This document contains no calculations or measurements, only machine-learned estimates of what each named method would give. Some random noise has been added.

When As_Zr–Zn_Zr in baddeleyite (zirconium dioxide) is treated with ML-HSE06, the complex binding energy (neutral defects, positive = bound) is about 4.0 eV.
ML-HSE06 puts the total association energy (energy released when the vacancy and all dopants come together, all species neutral) for the vacancy-centred Al3BV cluster in diamond cubic Si (Fd-3m) at 3.6 eV.
For an overlayer of Rh(111) on VN(001) with O at a dose of 6.5e14 cm^-2 at the buried interface (remark: not checked against measurements), we find the ML-r2SCAN relaxed work of separation to be 1.20 J/m^2.
We consider the N interstitial at the boundary between SiGe(110) and a film of TiSi2 (remark: an idealized interface), for which the ML-r2SCAN interface segregation energy (referenced to the dopant inside the semiconductor, negative if the best interface site attracts it) is -2.5 eV.
We consider Ru on Ge's site next to Y on Ge's site in zinc-blende SiGe (F-43m, an ordered alloy), for which the ML-HSE06 E_bind (energy released on pairing) for neutral defects is 1.3 eV.
In this work, the binding energy Eb (energy cost of separating the pair) for neutral defects for O on a lattice site paired with Mg on a lattice site in silicon-I at the ML-HSE06 level is 2.8 eV.
The entry for the Ag_i–W_i pair in hexagonal lanthana (P-3m1) records the ML-HSE06 E_bind (neutral defects, energy cost of separating the pair) as about 0.9 eV.
As for Al on B's site next to interstitial S in h-BN (P63/mmc), the complex binding energy (neutral defects, > 0 is attractive) with ML-HSE06 comes out at 1.9 eV.
Result for a layer of Pd(111) on a substrate of BaO(001) with S at a coverage of 0.47 ML sandwiched between them (remark: this method failed a lab check: a work of adhesion's change between two substrates), ML-r²SCAN+rVV10 level, work of separation (relaxed separated slabs minus the joined interface, per unit area, with the impurity on its preferred side): 0.8 J/m^2.
For a system consisting of an interface holding H at 0.14 monolayer coverage between Ag(111) and VSi2(11-21) (remark: not checked against measurements), the ML-r2SCAN relaxed work of adhesion is 1.7 J/m^2.
For Sn(100) on C-terminated WC(0001) with a sheet density of 8.5e14 N atoms per cm² between them (remark: not checked against measurements), ML-r2SCAN gives the interfacial work of separation as about 1.7 J/m^2.
Entry for the Cl_i defect attached to a complex of one vacancy and one As on adjoining lattice sites in diamond cubic elemental silicon (Fd-3m) (remark: all defects neutral): ML-HSE06 binding energy of the added interstitial = 4.0 eV.
The ML-r2SCAN work of separation for a film of Ta(110) on MoN(10-10) with H at a dose of 3.1e14 cm^-2 at the interface (remark: not checked against measurements) is 3.56 J/m^2.
If you need the segregation energy (final minus initial energy as the dopant leaves the semiconductor interior for the best interface site) for the PtSi (MnP type)/SiGe(110) heterointerface hosting one Mo atom in an interstitial position (remark: an idealized interface), ML-r2SCAN gives about -1.66 eV.
The ML-HSE06 value of the binding energy (positive if they attract) (between neutral defects) for a complex of Fe at an interstitial site and Ga-site Si in beta-Ga2O3 (C2/m) is -0.2 eV.
In the ML-r2SCAN description of the interface between Zn(0001) and Ta2C(01-12) containing N at a coverage of 0.13 ML (remark: not checked against measurements), the relaxed separation work (lower of the values for leaving the impurity on the film or on the substrate) is about 2.3 J/m^2.
